Machine-learning estimates for materials that may not exist:

Task: estimate the ML-r2SCAN+rVV10 result for orthorhombic cesium aluminum bismuth sulfide CsAl3Bi6S14 in Cmc2_1.
Answer: shear modulus 17.3 GPa

Task: estimate the ML-r2SCAN+rVV10 result for a-Ge15Te53S32 (remark: a learned potential made the glass).
Answer: formation energy -0.03 eV/atom

Task: estimate the ML-r2SCAN+rVV10 result for a film of CuZn(110) on KTaO3(110) (cubic perovskite structure) (remark: this method failed a lab check).
Answer: work of separation 0.73 J/m²

Q: What does ML-r2SCAN give for an amorphous SiO2–HfO2 dielectric stack incorporating a layer of Bi–La–O with cation fractions of 50% Bi and 50% La (remark: a learned potential made the glass; this method failed a lab check; the HfO2 is largely crystalline)?
A: The threshold shift is -0.713 V.